Estimates for ideal, clean interfaces

crystal  theory  remark  work of separation [J m⁻²]
cubic Ir(111)/α-Pt₂Si(100)  ML-predicted r2SCAN+rVV10  -  4.02
pyrochlore Bi₂Ru₂O₇(111)/1T-PtTe₂(0001)  ML-predicted r2SCAN+rVV10  -  0.59
hexagonal ScTe(101̄0)/hexagonal BeO(101̄0)  ML-predicted r2SCAN+rVV10  this method failed a lab check: work of separation  0.38
α-V₃S(110)/antiperovskite Sr₃BiN(110)  ML-predicted r2SCAN+rVV10  this method failed a lab check: work of separation  1.22
hexagonal YCu₅(0001)/cubic FeSi(110)  ML-predicted r2SCAN+rVV10  this method failed a lab check: work of separation  3.43
rocksaline MgMoN₂(101̄2)/monoclinic Al₂O₃(100)  ML-predicted r2SCAN+rVV10  -  0.95
hexagonal Ta₂GaC(0001)/cubic Fe₄N(100)  ML-predicted r2SCAN+rVV10  -  5.35
cubic CoSi₂(110)/hexagonal Re(101̄0)  ML-predicted r2SCAN+rVV10  -  4.85